MgZnF4 (space group Pnc2) | ML-DFT-r2SCAN | static dielectric constant: 6.37
Sn$_{2}$Ag$_{6}$V$_{3}$La$_{2}$P$_{4}$S$_{22}$ (space group No. 15) | ML-r²SCAN and HSE06 | static dielectric constant: 13.7
Ra3SrMg4Ni4W4O24 (space group F-43m) | ML-r²SCAN+U, with HSE06's ε∞ | static dielectric constant: 18.4
Na$_{3}$OI (space group No. 1) | ML-DFT-r2SCAN | static dielectric constant: 7.9
ReVCa$_{2}$O$_{6}$ (space group No. 14) | ML-r²SCAN+U and HSE06 | static dielectric constant: 22.5
CaLi$_{2}$GeO$_{4}$ (space group No. 121) | ML-DFT-r2SCAN | static dielectric constant: 9.7
NiScAs (space group No. 5) | ML-DFT-r2SCAN | static dielectric constant: 25.2
LiZnMnO4·H2O (space group Pna21) | ML-r²SCANh | static dielectric constant: 6.7
Mg$_{4}$Te$_{3}$S (space group No. 31) | ML-r²SCAN and r²SCAN+rVV10 | static dielectric constant: 7.3
BaMg4Mo21Cl52 (space group P2) | ML-r²SCAN and r²SCAN+rVV10 | static dielectric constant: 5.66
KBaP$_{3}$O$_{9}$·3H$_{2}$O (space group No. 2) | ML-DFT-r2SCAN | static dielectric constant: 5.95
IrFeBa$_{4}$O$_{8}$ (space group No. 65) | ML-r²SCAN+U and HSE06 | static dielectric constant: 20.6